crystal & symmetry & theory & bulk modulus K [GPa] \\
\hline
triclinic CaNi$_{7}$Ta$_{8}$C$_{16}$ & P-1 & ML-r2SCAN meta-GGA & 255 \\